Q: What does ML-DFT-HSE06 give for triclinic C18H12N2O4Zn (P-1)?
A: The ion-clamped dielectric constant is 3.04.